bcc Li(110)/SiC(110) (F-43m) | ML-r²SCAN+rVV10 with HSE06 band edges (remark: this method failed a lab check) | φBn 0.6 eV
cubic LaTe(100)/tetragonal WO3(001) | ML-r²SCAN+rVV10 with HSE06 band edges (remark: this method failed a lab check) | φBn -0.9 eV
Pm-3n Nb3Pt(100) on R-3c CaCO3(10-11) | ML-r²SCAN+rVV10 with HSE06 band edges (remark: this method failed a lab check) | φBn 2.6 eV
orthorhombic W2C(101)/triclinic HfZrO4(101) [baddeleyite (-101)] | ML-r²SCAN+rVV10 with HSE06 band edges (remark: this method failed a lab check) | φBn 1.4 eV
orthorhombic V2B3(010)/cubic Li3Sb(111) | ML-r²SCAN+rVV10 with HSE06 band edges (remark: this method failed a lab check) | φBn 0.2 eV
cubic Laves phase PrPt2(100)/cubic SrO(100) | ML-r²SCAN+rVV10 with HSE06 band edges (remark: this method failed a lab check; 4f levels left out) | φBn 1.3 eV
P-6m2 WN(0001) on Fm-3m Li2O(111) | ML-r²SCAN+rVV10 with HSE06 band edges (remark: this method failed a lab check) | φBn 4.4 eV
rock-salt NdS(100)/cubic BAs(111)A, lattice match 3 | ML-r²SCAN+rVV10 with HSE06 band edges (remark: this method failed a lab check; 4f levels left out) | φBn 1.5 eV
Pnma PdSi(011) on C2/c SrSiO3(10-1) | ML-r²SCAN+rVV10 with HSE06 band edges (remark: this method failed a lab check) | φBn 1.8 eV
monoclinic Ta2Se3(10-1)/trigonal SiO2(01-11) | ML-r²SCAN+rVV10 with HSE06 band edges (remark: this method failed a lab check) | φBn 3.5 eV
cubic SrHg(110)/cubic CdTe(110) | ML-r²SCAN+rVV10 with HSE06 band edges (remark: this method failed a lab check) | φBn 0.2 eV
hexagonal PtSn(10-10)/rhombohedral RbSmSe2(10-14) | ML-r²SCAN+rVV10 with HSE06 band edges (remark: this method failed a lab check; 4f levels left out) | φBn 1.0 eV
α2-Ti3Al(0001)/tetragonal Cu2CdSnS4(001) | ML-r²SCAN+rVV10 with HSE06 band edges (remark: this method failed a lab check) | φBn 0.5 eV
antifluorite Ir2P(111)/6H SiC(10-10) | ML-r²SCAN+rVV10 with HSE06 band edges (remark: this method failed a lab check) | φBn 1.7 eV
cubic LaZn(110)/orthorhombic BiInO3(100) | ML-r²SCAN+rVV10 with HSE06 band edges (remark: this method failed a lab check) | φBn 1.3 eV
B2 VTc(111)/cubic HfO2(110), lattice match 4 | ML-r²SCAN+rVV10 with HSE06 band edges (remark: this method failed a lab check) | φBn 1.6 eV
tetragonal TiAl3(101)/tetragonal PbF4(001) | ML-r²SCAN+rVV10 with HSE06 band edges (remark: this method failed a lab check) | φBn -0.1 eV
cubic TiN(100)/tetragonal Cu2ZnGeS4(001) | ML-r²SCAN+rVV10 with HSE06 band edges (remark: this method failed a lab check) | φBn 0.3 eV
hexagonal WN(10-10)/cubic La2O3(110) | ML-r²SCAN+rVV10 with HSE06 band edges (remark: this method failed a lab check) | φBn 1.8 eV
cubic LuMg(110)/cubic Cu3NbSe4(110) | ML-r²SCAN+rVV10 with HSE06 band edges (remark: this method failed a lab check) | φBn 0.6 eV
cubic Nb3Ge(110)/orthorhombic KCuO2(010) | ML-r²SCAN+rVV10 with HSE06 band edges (remark: this method failed a lab check) | φBn 0.4 eV
orthorhombic CoB(210)/trigonal BiPO4(10-10) | ML-r²SCAN+rVV10 with HSE06 band edges (remark: this method failed a lab check) | φBn 2.0 eV
MAX-phase Ti2GaN(0001)/tetragonal MgF2(100) | ML-r²SCAN+rVV10 with HSE06 band edges (remark: this method failed a lab check) | φBn 2.4 eV
WC-type ZrTe(10-10)/Ruddlesden-Popper Ca3Ti2O7(100) | ML-r²SCAN+rVV10 with HSE06 band edges (remark: this method failed a lab check) | φBn 2.7 eV